| Crystal | Space group | Theory | Result |
|---|---|---|---|
| GeI2 | P-3m1 | ML-HSE | refractive index 2.7 |
| Y3Ga4 | I4/mmm | ML-r2SCAN+rVV10 | optical reflectivity R at 633 nm 49 % |